Surrogate-model predictions

formula & case & theory & pair binding energy for Ta$_{\mathrm{Hf}}$[+] + Fe$_{\mathrm{i}}$[0] → (Ta$_{\mathrm{Hf}}$–Fe$_{\mathrm{i}}$)[+] (> 0 is attractive) [eV] \\
\hline
monoclinic hafnium oxide & Ta-on-Hf substitution paired with Fe at an interstitial site & ML-HSE & 0.21 \\